Machine-learning estimates, not calculations

compound & theory & remark & work of separation [J m-2] \\
\hline
film of LiZnP(110) on Ga₂Se₃(010) & ML-r2SCAN+rVV10 & - & 1.15 \\
film of YB₄(001) on BaS₃(001) & ML-r2SCAN+rVV10 & this method failed a lab check: work of separation & 3.15 \\
film of FePt(001) on SiSe₂(100) & ML-r2SCAN+rVV10 & this method failed a lab check: work of separation & 2.07 \\
film of Sc₂C(011̄1) on Mo(111) & ML-r2SCAN+rVV10 & - & 3.08 \\